Crystal & Functional & Density [g/cm³] \\
\hline
amorphous La47Si44Sc9 oxynitride with 14% N & an ML model of a learned potential & 4.73 \\
amorphous As28Sb14Si7Te51 & an ML model of a learned potential & 5.34 \\
amorphous Si58Al33Y9 oxynitride with 13% N & an ML model of a learned potential & 2.81 \\
glassy Si0.38Al0.36Mg0.26O1.56 & an ML model of a learned potential & 2.61 \\
glassy Sr0.41Y0.28Si0.16Ta0.15O1.52 & an ML model of a learned potential & 4.97 \\
glassy silicon aluminum titanium yttrium oxynitride (Al/(Si+Al+Ti+Y) = 0.23, Ti/(Si+Al+Ti+Y) = 0.03, Y/(Si+Al+Ti+Y) = 0.03, N/(N+O) = 0.28) & an ML model of a learned potential & 2.71 \\
amorphous Ge16As11Te65Se8 & an ML model of a learned potential & 5.23 \\
glassy silicon strontium yttrium oxynitride (Sr/(Si+Sr+Y) = 0.29, Y/(Si+Sr+Y) = 0.17, N/(N+O) = 0.32) & an ML model of a learned potential & 3.74 \\
glassy Ge0.04Si0.43S0.53 & an ML model of a learned potential & 1.97 \\
amorphous Ge23Si8Ga3Se34Te32 & an ML model of a learned potential & 4.52 \\
glassy Si0.69Y0.16Ta0.15O2 & an ML model of a learned potential & 3.43 \\
glassy scandium silicon oxynitride (Si/(Sc+Si) = 0.46, N/(N+O) = 0.39) & an ML model of a learned potential & 3.37 \\